Values estimated by a neural network for real and hypothetical materials (not simulated directly).

When tetragonal IrRhMnV in I-4m2, No. 119 is calculated with ML-r²SCAN, the interband ε2 (1.25 eV) is 41.2.

When monoclinic Zr6N5O in C2/m, No. 12 is calculated with ML-r²SCAN, the resistivity times mean free path along best axis is 9.0 ×10⁻¹⁶ Ω m².

When MgCdSn2As4 in I-4 is calculated with ML-r2SCAN+rVV10 and r2SCAN, the hole Frohlich coupling is 0.184.

When tetragonal Rb10Se4S in I4/m, No. 87 is calculated with ML-r2SCAN+rVV10, the elastic constant (C13) is 10 GPa.

We ran ML-r²SCAN on orthorhombic PdRhNiTi in Pmmm, No. 47 and found that its colour CIELAB (L*) is 85.9.

When rhombohedral In4Si3Mo24Se21S8 in R-3, No. 148 is calculated with ML-r²SCAN, the largest atomic moment is 0.167 μB.

We ran ML-r²SCAN on orthorhombic AlCu5Pt6 in Cmmm, No. 65 and found that its hydrostatic bulk modulus is 214 GPa.

When Cl_S in monoclinic HgCu2SiTeS3 in Cm, No. 8 is calculated with ML-r2SCAN with HSE06 band edges (remark: further charges may be stable), the transition level below conduction band (+1/0) is 0.02 eV.